At the ML-r2SCAN level, Ag₈Cu₄Ba₂Te₅ (space group P4/mmm) shows a Drude plasma frequency of 2.11 eV.

According to ML-r2SCAN, Ta₂Sc₆Zr₂La₂N₅ (space group R-3m) has an intraband plasma energy at the r2SCAN level of 2.61 eV.

At the ML-r2SCAN level, La2Al3Sn3 (space group Pmmm) shows a Drude plasma frequency of 5.80 eV.

At the ML-r2SCAN level, Ba₃Al₄Ge₃Pt₅ (space group R3m) shows a Drude plasma frequency of 3.03 eV.

At the ML-r2SCAN+U level, Cu₆AlSr₆O₁₈ (space group I4/mmm) shows a Drude plasma frequency of 2.37 eV.

According to ML-r2SCAN+U, CuCo₃TiO₈F₂ (space group Amm2) has a Drude plasma frequency of 1.15 eV.

At the ML-r2SCAN level, AgNi₂Cu₃Zn₂Ca₄ (space group Cmmm) shows an intraband plasma energy at the r2SCAN level of 4.20 eV.

At the ML-r2SCAN level, MoNiGe (space group Pnma) shows a Drude plasma frequency of 2.02 eV.

At the ML-r2SCAN level, SrMgAgAu (space group R3m) shows a Drude plasma frequency of 5.51 eV.

At the ML-r2SCAN level, La2AlGeTe3Rh3 (space group R3m) shows a Drude plasma frequency of 2.69 eV.

According to ML-r2SCAN, Zr₃O₂PdIn₂Au (space group Amm2) has a Drude plasma frequency of 2.88 eV.

According to ML-r2SCAN, SrZnCuGa2 (space group I-4m2) has a Drude plasma frequency of 5.91 eV.